ML-r²SCAN predicts that BaCINO in Pnma, no. 62 has a longitudinal elastic wave velocity (v_l) of 3.30 km/s.
ML-r²SCAN predicts that Be4Ir5Mg6S20 in P21212, no. 18 has a total density of states (TDOS) at E_F of 0.255 per eV per atom.
ML-r²SCAN gives Fe2MnPd in I-4m2, no. 119 a position of the lowest plasmon resonance of 10.6 eV.
ML-r²SCAN gives Hf2Pd2Ag2InGa in P-4m2 a ΔH_f (incl. SOC) of -0.39 eV/atom.